{"formula": "Au1 Yb1 Zn1", "sg": "#62", "xc": "ML-DFT (r2SCAN)", "incompressibility [GPa]": 77}